Formula & Space group & System & Functional & Result \\
\hline
monoclinic Si$_{3}$GeTe$_{4}$ & No. 3 & evaluated at temperature T = 300 K & ML-r²SCAN+rVV10 & k$_{L}$ (no isotope scattering) 3.8 W m⁻¹ K⁻¹ \\
tetragonal Rb$_{3}$Na$_{9}$Ca$_{2}$Br$_{16}$ & No. 136 & evaluated at temperature T = 300 K & ML-r²SCAN+rVV10 & k$_{L}$ (no isotope scattering) 0.63 W m⁻¹ K⁻¹ \\
tetragonal Rb$_{3}$Hg$_{2}$Cl$_{7}$ & No. 139 & temperature: 300 & ML-r²SCAN & lattice contribution to the thermal conductivity at room temperature (directional average, single isotope per element, r2SCAN + BTE) 0.43 W m⁻¹ K⁻¹ \\
Sr3Th6Be2B4Se23 & C2/m & temperature: 300 & ML-r²SCAN+rVV10 & lattice contribution to the thermal conductivity at room temperature (directional average, single isotope per element, r2SCAN + BTE) 0.79 W m⁻¹ K⁻¹ \\
monoclinic Ca$_{3}$In$_{2}$N$_{4}$ & No. 15 & evaluated at temperature T = 300 K & ML-r²SCAN & k$_{L}$ (no isotope scattering) 3.03 W m⁻¹ K⁻¹ \\
orthorhombic Si$_{2}$Sn$_{4}$Se$_{9}$S$_{3}$ & No. 44 & - & ML-r²SCAN+rVV10 & lattice contribution to the thermal conductivity at room temperature (directional average, single isotope per element, r2SCAN + BTE) 1.66 W m⁻¹ K⁻¹ \\
orthorhombic Ra$_{2}$Sr$_{4}$Br$_{9}$Cl$_{3}$ & No. 21 & evaluated at temperature T = 300 K & ML-r²SCAN & k$_{L}$ (no isotope scattering) 0.52 W m⁻¹ K⁻¹ \\
Ba3BeSi3As6 & C2/m & - & ML-r²SCAN+rVV10 & lattice contribution to the thermal conductivity at room temperature (directional average, single isotope per element, r2SCAN + BTE) 1.31 W m⁻¹ K⁻¹ \\